# Machine-learning estimates for real and hypothetical materials

Cu₂BeSiSe₂S₂ in C2, monoclinic, (100) surface by ML-r2SCAN meta-GGA -> ionisation energy 4.82 eV
Ca2Pu3O8 in R3m by ML-r2SCAN meta-GGA -> optical dielectric constant 4.71